## amorphous 43.9Ga$_2$O$_3$·56.1ZrO$_2$
ML-r2SCAN with HSE06's shift results
remark: a learned potential made the glass; this method failed a lab check
estimated Tauc gap: 4.7 eV

## AgCu$_7$La$_{12}$Rh$_4$ (#164)
ML-r²SCAN results
bulk modulus: 56 GPa